A fitted model's guesses for real and hypothetical materials (not first-principles results):

ML-r²SCAN run on cubic Ba8HfZr7O24 [Pm-3m] finished: predicted electronic band gap = 3.70 eV